{"compound": "SrTi2O5", "space_group": "Cmcm", "system": "(130) surface, from the bulk band edges", "method": "ML-r2SCAN", "E_vac − E_VBM [eV]": 5.8}
{"compound": "P63/mcm Hf5Si3(0001) on P42/nmc HgI2(001)", "method": "ML-r2SCAN+rVV10", "remark": "this method failed a lab check", "work of separation per unit area [J m-2]": 2.3}
{"compound": "Ba₃Y₄O₉ (barium yttrium oxide)", "space_group": "R3̄m", "method": "ML-r2SCAN+rVV10", "elastic shear modulus [GPa]": 56}
{"compound": "amorphous Sb24Ge21Zn55", "method": "ML-r2SCAN+rVV10", "remark": "a learned potential made the glass", "Young's modulus [GPa]": 54}
{"compound": "AgLiAl2Te4", "space_group": "I-4", "system": "N on Te's site", "method": "ML-DD-RSH-CAM", "remark": "further charges may be stable", "(0/-1) acceptor level above the valence band [eV]": 0.2}
{"compound": "Hf-In-Zn-Al-O glass (cation ratio Hf:In:Zn:Al = 37:29:28:6)", "method": "ML-r2SCAN+rVV10", "remark": "a learned potential made the glass", "energy of formation ΔE_f [eV per atom]": -2.6}
{"compound": "SrSiN₂(010) surface", "space_group": "Cmce", "method": "ML-RPBE", "RPBE ΔE_ads(*H) [eV]": 0.5}
{"compound": "TiIn₂WO₈ (titanium indium tungsten oxide)", "space_group": "Pmm2", "system": "(100) surface plane", "method": "ML-RPBE", "RPBE ΔE_ads(*O) [eV]": 3.2}
{"compound": "erbium monosulfide–Cd₂SeTe(001) interface", "method": "ML-r2SCAN", "interfacial energy σ [J m-2]": -0.5}
{"compound": "TlInGeCl6", "space_group": "P312", "method": "ML-HSE06", "predicted bandgap [eV]": 3.7}
{"compound": "Rb₃ScSb₂Te₆(101̄) surface", "space_group": "C2/m", "system": "from the bulk band edges", "method": "ML-HSE06", "E_vac − E_VBM [eV]": 4.4}
{"compound": "In-Ag-Pt-Rh compound InAg₄PtRh₃", "space_group": "Pm3̄n", "system": "(110) surface plane", "method": "ML-r2SCAN", "work function [eV]": 4.6}
{"compound": "NaPt2", "space_group": "Fd-3m", "method": "ML-r2SCAN, from the Fermi surface", "mean intraband plasma frequency [eV]": 5.5}
{"compound": "K₃FeRh₂Se₃S₃", "space_group": "Cmmm", "method": "ML-r2SCAN", "ΔE_f [eV per atom]": -0.9}
{"compound": "MgSnAs₂(100) (I4̄2d) on a rhombohedral molybdenum disulfide (0001) substrate", "method": "ML-r2SCAN+rVV10 with HSE06 band edges", "ΔE_v (film relative to the substrate) [eV]": 0.4}
{"compound": "trigonal MgO₂H₂(0001) on a hexagonal silicon nitride (101̄0) substrate", "method": "ML-r2SCAN+rVV10 with HSE06 band edges", "ΔE_v (film relative to the substrate) [eV]": -2.6}